## palladium tin sulfide PdSnS3 (space group C2/m, no. 12), T/K = 300
ML-r²SCAN+rVV10 results
lattice heat diffusivity: 6.9 mm²/s

## yttrium gallium nickel oxide Y2Ga2NiO7 (space group Cmce, no. 64)
ML-r²SCAN+U and HSE06 results
lattice contribution to the permittivity ε_latt: 9.8